Estimates from a network trained on simulations for materials that may not exist

* BaSnO3 (#160), Ba vacancy defect (Vac(Ba)), in the growth that favours it most: ML-r2SCAN with HSE06 band edges (remark: further charges may be stable) defect formation energy at mid-gap 3.4 eV
* Ca3Al2P4 (C2/c), Be on Al's site: an ML model of the study of a defect (r2SCAN, against HSE06's band edges) (remark: further charges may be stable) E_f(defect) at EF = (EV + EC)/2 for the most favorable chemical potentials 0.3 eV
* ZnGeO3 (#148), interstitial H (H(i)), in the growth that favours it most: ML-r2SCAN with HSE06 band edges (remark: further charges may be stable) defect formation energy at mid-gap 0.3 eV
* rock-salt CdO, P replacing O (P(O)), in the growth that favours it most: ML-r2SCAN with HSE06 band edges (remark: further charges may be stable) defect formation energy at mid-gap 3.0 eV
* Ba7Zr(YO3)6 (#148), interstitial P (P(i)), in the growth that favours it most: ML-r2SCAN with HSE06 band edges (remark: further charges may be stable) defect formation energy at mid-gap 2.1 eV
* GeOsO4 (#60), Cl replacing O (Cl(O)), in the growth that favours it most: ML-r2SCAN with HSE06 band edges (remark: further charges may be stable) defect formation energy at mid-gap 3.0 eV
* MgHgZn2O4 (#121), Zn-on-Hg antisite defect (Zn(Hg)), in the growth that favours it most: ML-r2SCAN+rVV10 with HSE06 band edges (remark: further charges may be stable) defect formation energy at mid-gap -0.1 eV
* RhAs2 (#14), interstitial H (H(i)), in the growth that favours it most: ML-r2SCAN with HSE06 band edges (remark: further charges may be stable) defect formation energy at mid-gap 1.6 eV
* CdP2 (#96), interstitial N (N(i)): an ML model of the study of a defect (r2SCAN, against HSE06's band edges) (remark: further charges may be stable) E_f(defect) at EF = (EV + EC)/2 for the most favorable chemical potentials 2.9 eV
* BiSbTe3 (#10), interstitial Sc (Sc(i)): an ML model of the study of a defect (r2SCAN+rVV10, against HSE06's band edges) (remark: further charges may be stable) E_f(defect) at EF = (EV + EC)/2 for the most favorable chemical potentials 1.4 eV
* CsPd3Se3 (#69), Ba replacing Cs (Ba(Cs)), in the growth that favours it most: ML-r2SCAN with HSE06 band edges (remark: further charges may be stable) defect formation energy at mid-gap 0.7 eV
* Zn2GaPN4 (I-4), Si on Ga's site: an ML model of the study of a defect (r2SCAN, against HSE06's band edges) (remark: further charges may be stable) E_f(defect) at EF = (EV + EC)/2 for the most favorable chemical potentials 0.1 eV
* CsSiSe3 (#2), interstitial H (H(i)), in the growth that favours it most: ML-r2SCAN+rVV10 with HSE06 band edges (remark: further charges may be stable) defect formation energy at mid-gap 1.4 eV
* CaNb8SnO25 (P-1), O on Ca's site, in the growth that favours it most: ML-r2SCAN with HSE06 band edges (remark: further charges may be stable) defect formation energy at mid-gap 1.8 eV
* BeMg3SiN4 (P-1), P on Si's site, in the growth that favours it most: ML-r2SCAN with HSE06 band edges (remark: further charges may be stable) defect formation energy at mid-gap -0.1 eV
* B2SiO5 (P-1), Nb on O's site, in the growth that favours it most: ML-r2SCAN with HSE06 band edges (remark: further charges may be stable) defect formation energy at mid-gap 5.5 eV